Machine-learning estimates, not calculations

Compound  Space group  Case  Method  Migration barrier [eV]
ZrO2  P21/c  Mo migration by the interstitial mechanism, monoclinic, charge +1  ML-estimated r²SCAN  2.69